These calculated values have been blurred a little, so none is exact.

In the approximate HSE06 hybrid DFT description of Al on Si's site next to Si on C's site in 4H-SiC (P63mc), the binding energy of the complex (energy released on pairing) for neutral pair from neutral constituents is 0.8 eV.
Going by approximate HSE06 hybrid DFT, the binding energy of the complex (energy released on pairing) for neutral pair from neutral constituents for a nearest-neighbor H_{i}–O_{i} pair in monoclinic hafnia (P21/c, monoclinic) should be 3.41 eV.
In approximate HSE06 hybrid DFT, the binding energy of the complex (energy released on pairing) for neutral pair from neutral constituents associated with C on O's site next to Hf on Ga's site in β-Ga2O3 (C2/m) is about 0.02 eV.
In the case of a nearest-neighbor La_{Hf}–Ti_{Hf} pair in HZO (Pc, monoclinic, long-range-ordered alloy), the binding energy of the complex (energy released on pairing) for neutral pair from neutral constituents from approximate HSE06 hybrid DFT is 0.1 eV.
For reference, the approximate HSE06 hybrid DFT binding energy of the complex (energy released on pairing) for neutral pair from neutral constituents for a nearest-neighbor Mg_{Cu}–Va_{Cu} pair in copper(I) oxide (Pn-3m, cubic) (remark: the host may rearrange around v_Cu(0)) is 3.32 eV.
The approximate HSE06 hybrid DFT value of the binding energy of the complex (energy released on pairing) for neutral pair from neutral constituents for a nearest-neighbor C_{As}–Si_{Ga} pair in zinc-blende gallium arsenide (F-43m, cubic) is 1.5 eV.
The binding energy of the complex (energy released on pairing) for neutral pair from neutral constituents for a nearest-neighbor Na_{Zn}–S_{O} pair in wurtzite zinc oxide (P63mc, hexagonal) (remark: a level of Na_Zn may be missing), according to approximate HSE06 hybrid DFT, is about 0.5 eV.
Property: binding energy of the complex (energy released on pairing) for neutral pair from neutral constituents; system: a nearest-neighbor Ge_{Ga}–Ge_{Ga} pair in wurtzite gallium nitride; approximate HSE06 hybrid DFT value: about -1.0 eV.
Entry for a nearest-neighbor F_{O}–Va_{O} pair in tetragonal STO (I4/mcm, tetragonal) (remark: sensitive to the host's soft mode; the perfect host can distort, which the reference lacks): approximate HSE06 hybrid DFT binding energy of the complex (energy released on pairing) for neutral pair from neutral constituents = about -0.2 eV.
The approximate HSE06 hybrid DFT functional places the binding energy of the complex (energy released on pairing) for neutral pair from neutral constituents for a nearest-neighbor C_{O}–Li_{Ga} pair in β-gallium(III) oxide (remark: C_O–Li_Ga(0) has rearranged away from the named sites) at about 3.71 eV.
The binding energy of the complex (energy released on pairing) for neutral pair from neutral constituents for Ca on Ga's site next to Mg on Ga's site in wurtzite GaN (P63mc), according to approximate HSE06 hybrid DFT, is 0.39 eV.
What does approximate HSE06 hybrid DFT give for the binding energy of the complex (energy released on pairing) for neutral pair from neutral constituents of a nearest-neighbor F_{O}–Mg_{Zr} pair in baddeleyite (zirconium dioxide)? 3.6 eV.
Entry for a nearest-neighbor N_{O}–O_{N} pair in disilicon dinitride oxide (Cmc21, orthorhombic): approximate HSE06 hybrid DFT binding energy of the complex (energy released on pairing) for neutral pair from neutral constituents = about 3.68 eV.
With exchange and correlation described by approximate HSE06 hybrid DFT, the binding energy of the complex (energy released on pairing) for neutral pair from neutral constituents for a nearest-neighbor Si_{Y}–O_{i} pair in cubic yttria (remark: the host may rearrange around Si_Y–O_i(0)) is about 2.9 eV.
According to approximate HSE06 hybrid DFT, the binding energy of the complex (energy released on pairing) for neutral pair from neutral constituents for a nearest-neighbor Ga_{Si}–N_{O} pair in low quartz (silica) equals 1.84 eV.
